# Properties predicted by machine learning for real and hypothetical materials (not calculations)

a Nb(110) coating on LaGaO3(120) was studied in ML-r²SCAN+rVV10 with HSE06 band edges, where its electron barrier height equals 1.74 eV.
an Au(111) coating on MgF2(100) was studied in ML-r²SCAN+rVV10 with HSE06 band edges, where its electron barrier height equals 3.25 eV.
Tl(0001) on BeAl2O4(101) (olivine structure) was studied in ML-r²SCAN+rVV10 with HSE06 band edges, where its electron barrier height equals 4.35 eV.
Within ML-r²SCAN+rVV10 with HSE06 band edges, a TiN(001) coating on InTaO4(010) is found to have an electron barrier height of 1.12 eV.
Ir(001) on Si-ended La2SiO5(010) (X1 oxyorthosilicate structure) was studied in ML-r²SCAN+rVV10 with HSE06 band edges, where its electron barrier height equals 2.91 eV.
Within ML-r²SCAN+rVV10 with HSE06 band edges, Pt3Sn(111) on SrSnO3(001) (orthorhombic perovskite structure) is found to have an electron barrier height of 0.85 eV.
Within ML-r²SCAN+rVV10 with HSE06 band edges, a Ce(111) coating on Ti-ended PbTiO3(100) is found to have an electron barrier height of 0.28 eV.
an Ir(001) coating on SrO-ended SrTiO3(001) was studied in ML-r²SCAN+rVV10 with HSE06 band edges, where its electron barrier height equals 1.02 eV.
a Ru(0001) coating on layered boron nitride-type BN(0001) was studied in ML-r²SCAN+rVV10 with HSE06 band edges, where its electron barrier height equals 2.90 eV.
Co(0001) on YAlO3(001) (orthorhombic perovskite structure) was studied in ML-r²SCAN+rVV10 with HSE06 band edges, where its electron barrier height equals 3.40 eV.
a K(110) coating on Sr2TiO4(001) was studied in ML-r²SCAN+rVV10 with HSE06 band edges, where its electron barrier height equals 0.20 eV.
a TiAl(101) coating on CdF2(110) was studied in ML-r²SCAN+rVV10 with HSE06 band edges, where its electron barrier height equals -0.07 eV.